Surrogate-model predictions

Fm-3m Co(110) covered by Fm-3m Au(100) by ML-predicted r2SCAN+rVV10 → interface separation energy 3.24 J m-2
P4/mmm TiAlN2(001) [rock salt (100)] on Fm-3m Co2FeAl(111) by ML-predicted r2SCAN+rVV10 → interface separation energy 3.3 J m-2
Pm-3m BaSnO3(100) covered by P6/mmm LaCu2(10-11) by ML-predicted r2SCAN+rVV10 (remark: this method failed a lab check: work of separation) → interface separation energy 2.87 J m-2
R-3m Sb2Te3(0001) on Fm-3m Li2O(111) by ML-predicted r2SCAN+rVV10 → interface separation energy 0.28 J m-2
Fm-3m Ir(110) covered by P4_2/mnm IrO2(100) by ML-predicted r2SCAN+rVV10 → interface separation energy 3.26 J m-2
P-6m2 WN(10-10) covered by P4_12_12 Ti5Si4(001) by ML-predicted r2SCAN+rVV10 → interface separation energy 2.73 J m-2
Fm-3m YH2(111) covered by Pnma IrSi(101) by ML-predicted r2SCAN+rVV10 → interface separation energy 2.35 J m-2
Pm-3m YZn(100) on Immm V3B4(112) by ML-predicted r2SCAN+rVV10 → interface separation energy 3.15 J m-2
P-6m2 WC(10-10) covered by Pm-3m ScAl3(111) by ML-predicted r2SCAN+rVV10 → interface separation energy 3.54 J m-2
P6_3mc CdBr2(0001) [4H polytype] covered by Fm-3m VN(100) by ML-predicted r2SCAN+rVV10 (remark: this method failed a lab check: work of separation) → interface separation energy 0.37 J m-2
P63/mmc Ru2B3(10-12) on P63/mmc Zr2InN(0001) by ML-predicted r2SCAN+rVV10 → interface separation energy 4.99 J m-2
Imma Zn2SnO4(100) [spinel (110)] covered by F-43m ErNiSb(110) by ML-predicted r2SCAN+rVV10 → interface separation energy 2.43 J m-2
R-3m CuGaO2(01-12) covered by I4/mmm ZrAl3(101) by ML-predicted r2SCAN+rVV10 (remark: this method failed a lab check: work of separation) → interface separation energy 1.54 J m-2
I-42d CuInS2(101) covered by P-6m2 WC(11-20) by ML-predicted r2SCAN+rVV10 (remark: this method failed a lab check: work of separation) → interface separation energy 2.33 J m-2
P6/mmm La10Si8O3(10-10) covered by R3m NiS(11-20) by ML-predicted r2SCAN+rVV10 → interface separation energy 2.04 J m-2
P6422 TaSi2(0001) on P63/mmc Pm(0001) by ML-predicted r2SCAN+rVV10 → interface separation energy 3.2 J m-2
Cmcm ScSi(001) covered by P6_3/mmc NiAs(10-10) by ML-predicted r2SCAN+rVV10 → interface separation energy 1.95 J m-2
Fd-3m YRh2(111) on I-42m V3S(101) by ML-predicted r2SCAN+rVV10 → interface separation energy 3.01 J m-2
I-4 Cu2ZnSnS4(001) covered by I4_1md NbP(001) by ML-predicted r2SCAN+rVV10 (remark: this method failed a lab check: work of separation) → interface separation energy 3.02 J m-2
Pnma YCuS2(100) covered by I4/mcm CuAl2(211) by ML-predicted r2SCAN+rVV10 (remark: this method failed a lab check: work of separation) → interface separation energy 0.94 J m-2
I-42m Cu2HgSiTe4(110) covered by P6_3/mmc Re(10-10) by ML-predicted r2SCAN+rVV10 (remark: this method failed a lab check: work of separation) → interface separation energy 2.51 J m-2
NiAl(110) on top of MoSi-terminated Mo3Si(001) by ML-predicted r2SCAN+rVV10 (remark: this method has passed no lab check, and failed one on pairs that react) → work of interfacial separation per unit area 3.52 J m-2
P212121 ZnO2H2(001) on Fm-3m BaTe(100) by ML-predicted r2SCAN+rVV10 → interface separation energy 1.15 J m-2
P4/mbm RbAlF4(001) covered by Pm-3m HoMg(100) by ML-predicted r2SCAN+rVV10 (remark: this method failed a lab check: work of separation) → interface separation energy 0.41 J m-2